Properties predicted by machine learning for known or invented materials

ML-r²SCAN run on BaNb2O6 (space group Pbam) finished: clamped-ion dielectric permittivity ε(∞) = 4.9
ML-HSE run on Br2 Cs2 I1 Tl1 (space group P-3m1) finished: clamped-ion dielectric permittivity ε(∞) = 3.2
ML-r²SCANh run on Cu1 O5 Ti2 (space group P-1) finished: clamped-ion dielectric permittivity ε(∞) = 5.3
ML-HSE run on Ge1 O4 Pb1 (space group I41/a) finished: clamped-ion dielectric permittivity ε(∞) = 5.1
ML-r²SCAN run on CdMgIn4Se4S4 (space group F-43m) finished: electronic contribution to the dielectric constant from r2SCAN = 6.8
ML-HSE run on Bi2Te3 (space group R-3m) finished: clamped-ion dielectric permittivity ε(∞) = 23
ML-r²SCANh run on Ag2HgSiSe4 (space group I-4) finished: clamped-ion dielectric permittivity ε(∞) = 7.5
ML-r²SCAN and r²SCAN+rVV10 run on As2 Mn1 Se4 (space group C2/m) finished: clamped-ion dielectric permittivity ε(∞) = 13
ML-r²SCAN run on Ca2 Hf3 O8 (space group C2/m) finished: clamped-ion dielectric permittivity ε(∞) = 3.6
ML-HSE run on Se11SO36 (space group Pmmm) finished: clamped-ion dielectric permittivity ε(∞) = 3.6
ML-r²SCAN run on Ba3 O7 Ti2 (space group P-6) finished: electronic contribution to the dielectric constant from r2SCAN = 4.8
ML-r²SCAN run on O51 Pb14 Ta14 V1 (space group P41212) finished: clamped-ion dielectric permittivity ε(∞) = 5.6
ML-HSE run on Al1 F7 Pd1 (space group P21/c) finished: clamped-ion dielectric permittivity ε(∞) = 2.7
ML-r²SCAN+U run on BiInO3 (space group P-3) finished: clamped-ion dielectric permittivity ε(∞) = 4.7
ML-r²SCAN run on Ag1 Al1 Be2 S4 (space group I-4) finished: electronic contribution to the dielectric constant from r2SCAN = 5.3
ML-r²SCANh run on In2Ge2O7 (space group C2/m) finished: clamped-ion dielectric permittivity ε(∞) = 3.4
ML-HSEsol run on Be3In2Te6 (space group P1) finished: clamped-ion dielectric permittivity ε(∞) = 7.9
ML-HSE06, on the structure from r²SCAN run on SrLaAlHfO6 (space group C2/m) finished: ion-clamped dielectric constant from the HSE06 hybrid functional = 4.0
ML-r²SCAN run on Ba1 O21 V8 (space group P-1) finished: electronic contribution to the dielectric constant from r2SCAN = 5.5
ML-HSE run on La1 Mg1 O4 Y1 (space group Cmcm) finished: clamped-ion dielectric permittivity ε(∞) = 3.9
ML-r²SCAN and HSE06 run on O7 Tb3 W1 (space group Amm2) finished: clamped-ion dielectric permittivity ε(∞) = 4.4
ML-r²SCAN run on MgAuInS3 (space group R3m) finished: electronic contribution to the dielectric constant from r2SCAN = 5.8
ML-r²SCAN run on Al2Cu2Mo3Au2O16 (space group P-1) finished: clamped-ion dielectric permittivity ε(∞) = 5.4
ML-r²SCAN run on O6 Sb1 Sr2 Tl1 (space group P-6) finished: clamped-ion dielectric permittivity ε(∞) = 4.3
ML-r²SCANh run on K1 La1 O6 Ra1 W1 (space group F-43m) finished: clamped-ion dielectric permittivity ε(∞) = 4.1
ML-r²SCAN run on TaO(PO4) (space group C2/c) finished: clamped-ion dielectric permittivity ε(∞) = 3.6
ML-r²SCAN+U and HSE06 run on Cu1 Mo2 O11 P3 (space group Pnma) finished: clamped-ion dielectric permittivity ε(∞) = 3.2
ML-r²SCAN run on Li1 O6 Ta1 Te1 (space group R3) finished: clamped-ion dielectric permittivity ε(∞) = 4.5
ML-HSE06, on the structure from r²SCAN run on B2 Bi1 O6 Y1 (space group P-42c) finished: ion-clamped dielectric constant from the HSE06 hybrid functional = 4.0
ML-HSE06, on the structure from r²SCAN+U run on Ga10 O21 Zr5 (space group P21/m) finished: clamped-ion dielectric permittivity ε(∞) = 4.3
ML-r²SCAN run on Ge3 O20 Pd1 Sn12 (space group P21) finished: electronic contribution to the dielectric constant from r2SCAN = 5.4
ML-r²SCAN run on Cr1 Ge1 O8 Te1 (space group C2221) finished: electronic contribution to the dielectric constant from r2SCAN = 3.6